Surrogate-model predictions

Crystal  Symmetry  Case  Method  Result
monoclinic hafnium dioxide  -  nitrogen-cadmium pair (N(O)–Cd(Hf))  ML-HSE06  binding energy of the complex for (Cd(Hf)-N(O))• formed from Cd(Hf)′′ + N(O)••• (positive if bound) 2.67 eV
gallium mononitride (GaN)  -  chlorine-tungsten pair (Clᵢ–W(Ga))  ML-predicted HSE06  binding energy of the complex for (W(Ga)-Clᵢ)× formed from W(Ga)• + Clᵢ′ (positive if bound) 1.34 eV
4H-SiC  P63mc  As on Si's site next to Mg on Si's site  ML-estimated HSE06  binding energy of the complex for (As(Si)-Mg(Si))× formed from As(Si)• + Mg(Si)′ (positive if bound) 0.55 eV
diamond cubic Si  Fd-3m  S on Si's site next to interstitial vanadium (V, which isn't a vacancy)  surrogate HSE06  binding energy of the complex for neutral defects (positive if bound) 1.65 eV
monoclinic zirconium oxide  P2₁/c  vacancy-gallium pair (Va(O)–Ga(O))  ML-predicted HSE06  binding energy of the complex for (Ga(O)-Va(O))′′ formed from Ga(O)′′ + Va(O)× (positive if bound) 1 eV